# Machine-learning estimates for possibly hypothetical materials

When La2NbMo9 (Cmm2) is calculated with ML-DFT (r2SCAN), the inverse volume compressibility is 154 GPa.

We ran ML-DFT (r2SCAN) on Mn10Al5Cr3Rh12 (Cmmm, No. 65) and found that its inverse volume compressibility is 166 GPa.

When Zr8Te3 (Pbcm, No. 57) is calculated with ML-DFT (r2SCAN), the inverse volume compressibility is 103 GPa.

When NbV5 (Cmmm, No. 65) is calculated with ML-DFT (r2SCAN), the inverse volume compressibility is 148 GPa.

When SrSn3Se4 (Pm, No. 6) is calculated with ML-r2SCAN+rVV10, the inverse volume compressibility is 35 GPa.

We ran ML-DFT (r2SCAN) on Mn2RhIr5 (Amm2, No. 38) and found that its inverse volume compressibility is 274 GPa.

When U3Si4BiTe3 (Pm, No. 6) is calculated with ML-r2SCAN+rVV10, the inverse volume compressibility is 50 GPa.

We ran ML-DFT (r2SCAN) on LaInO2Sn2 (P-3m1, No. 164) and found that its inverse volume compressibility is 50 GPa.

We ran ML-r2SCAN+rVV10 on HgBeO2 (P41212, No. 92) and found that its inverse volume compressibility is 115 GPa.

When MgFeIn9 (P63/mmc) is calculated with ML-DFT (r2SCAN), the inverse volume compressibility is 48 GPa.

We ran ML-DFT (r2SCAN) on NiNbIrPt (Pmmm, No. 47) and found that its inverse volume compressibility is 277 GPa.

We ran ML-DFT (r2SCAN) on Sr2YGaC (P4/mmm, No. 123) and found that its inverse volume compressibility is 46 GPa.